# Machine-learning estimates for real and hypothetical materials (not simulated directly)

With ML-r2SCAN+U, we obtain for trigonal rubidium iron cobalt fluoride (Rb2Fe3Co2F17) in P321 (remark: without LO-TO splitting) a highest Γ-point phonon frequency of 629 cm-1.
With ML-r²SCAN, we obtain for tetragonal intermetallic LiYInCu in P4/mbm (remark: without LO-TO splitting) a highest Γ-point phonon frequency of 327 cm-1.